La8Br3Cl21 (I-42m, no. 121) by ML-r2SCAN+rVV10 => shear sound velocity 2.09 km s⁻¹
Ag4SbSe4 (C2/m, no. 12) by ML-r2SCAN+rVV10 => shear sound velocity 1.44 km s⁻¹
Mg8Ga6SiNi9 (R3m, no. 160) by ML-DFT (r2SCAN) => shear sound velocity 2.97 km s⁻¹
O4GePSe2 (P2/m, no. 10) by ML-DFT (r2SCAN) => shear sound velocity 2.12 km s⁻¹
CoO2P (Pm) by ML-DFT (r2SCAN) => shear sound velocity 2.74 km s⁻¹
Ba3In4Ga3Pd (P3c1) by ML-DFT (r2SCAN) => shear sound velocity 1.72 km s⁻¹
Sc2MgZn3 (P-3m1, no. 164) by ML-DFT (r2SCAN) => shear sound velocity 3.08 km s⁻¹
SrAg2HfTe2S2 (C2, no. 5) by ML-r2SCAN+rVV10 => shear sound velocity 1.46 km s⁻¹
Ga3O (P6322, no. 182) by ML-DFT (r2SCAN) => shear sound velocity 2.30 km s⁻¹
Ba3V4(PO4)6 (Pmn21, no. 31) by ML-r2SCAN+U => shear sound velocity 3.41 km s⁻¹
Ra3V2O8 (R-3m, no. 166) by ML-DFT (r2SCAN) => shear sound velocity 2.14 km s⁻¹
AgPt2(PSe4)2 (Ama2) by ML-DFT (r2SCAN) => shear sound velocity 1.36 km s⁻¹
Fe2PdAl2B2 (Cmmm, no. 65) by ML-DFT (r2SCAN) => shear sound velocity 4.11 km s⁻¹
MnH2Cl2 (C2/m, no. 12) by ML-r2SCAN+U+rVV10 => shear sound velocity 1.87 km s⁻¹
Co3MnB4 (Pmm2) by ML-DFT (r2SCAN) => shear sound velocity 4.64 km s⁻¹
Nb4VSb2 (I4/mcm) by ML-DFT (r2SCAN) => shear sound velocity 2.94 km s⁻¹